Machine-learning estimates for real and hypothetical materials (not calculations):

Q: What does ML-r²SCAN give for Y₂O(101̄4) surface (space group R3̄m)?
A: The adsorption energy of O by r2SCAN is -3.8 eV.

Task: estimate the ML-BEEF-vdW, on RPBE's structures result for CoIr₂S₄(1 0 0) surface (space group C2/m).
Answer: adsorption energy of H by BEEF-vdW -0.7 eV

Task: estimate the ML-RPBE result for the (001) surface of Y3TaPd12 (space group P4/mmm).
Answer: adsorption energy of CO by RPBE -1.3 eV

Task: estimate the ML-RPBE result for Mg₂FeSc₅B₂(1 1 0) surface (space group P4/mbm).
Answer: adsorption energy of O by RPBE -3.0 eV